Machine-learning estimates, not calculations

- quartz (SiO2) (space group P3221), vacancy on the Si sublattice next to the Fe-on-Si substitution: ML-predicted HSE06 (remark: shallow levels aren't counted) transition level above valence band (-2/-3) 5.88 eV
- monoclinic ZrO$_2$, substitutional zinc on the zirconium site next to vanadium in an interstitial position: ML-predicted HSE06 (remark: shallow levels aren't counted) (1-/2-) charge transition level above the VBM 4.6 eV
- wurtzite AlN (space group P63mc), S replacing a N atom beside substitutional Ba on the Al sublattice: ML-HSE06 (remark: shallow levels aren't counted) position of the 0/-1 level above the VBM 5.58 eV
- c-Si, Se_Si-Li_i pair: ML-predicted HSE06 (remark: shallow levels aren't counted) thermodynamic charge transition level (+1/0) from the valence band 1.09 eV
- β-Ga2O3, complex of carbon on the oxygen site and a nitrogen atom occupying an oxygen site: ML-predicted HSE06 (remark: shallow levels aren't counted) +3/+1 thermodynamic level (from VBM) 2.63 eV
- bixbyite In2O3 (space group Ia-3), 1NN complex of a single F interstitial with Fe occupying one In site: ML-estimated HSE06 (remark: shallow levels aren't counted) +1/0 level relative to the VBM 0.49 eV
- α-Al2O3, interstitial Cu next to interstitial Cu: ML-HSE06 (remark: shallow levels aren't counted) ε(+3/+2) above the valence band maximum 2.41 eV
- In0.5Ga0.5As, with In and Ga in alternate (001) planes (the real alloy is mostly random), complex of a S_As substitution and interstitial Mn: estimated HSE06 (remark: shallow levels aren't counted) transition level above valence band (+1/0) 0.58 eV